Estimates, from a fitted model

For each compound: ML-estimated fundamental band gap [eV]; ML-estimated Debye temperature [K]
Ba2Y0.97Rh0.03NbO6 is 3.16 464
K3SeH is 3.53 236
Rb2ReI5.8Br0.2 is 1.45 103
Sr2Zn3Mo5As4O27 is 3.26 341
Cr4InAsS9 is 1.03 324
K2SrSnS4 is 3.19 221
LiNb0.4P0.6O3 is 4.09 506
SrLiF3 is 11.03 470
VAg(BrO4)2 is 2.20 252
EuAl2S4 (europium thioaluminate) [Cccm] is 3.05 304
Al0.9Ga0.1As0.3Sb0.7 [F-43m] is 1.50 313
KGe0.8Si0.2Br3 is 2.83 137
Ag0.8Cu0.2S4Zr1.86 is 1.38 251
Ca2Ni0.85Co0.15OsO6 [P21/c] is 0.36 422
Ba4.5Sr0.5Ta4O15 is 4.16 362
CsI0.8F0.2 is 6.03 128
InErS3 is 2.07 245
Ca2Zn0.9Cu0.1ReO6 is 1.14 436
Cu2Zn0.73Cd0.27SnS4 is 1.45 296
AgK3NbS4 is 2.64 197
Ba3B1.7Sb0.3S6 is 2.94 223
HoBrO is 5.61 234
BSe3Sm [Pna21] is 1.96 235
EuCuS3Sb is 1.44 234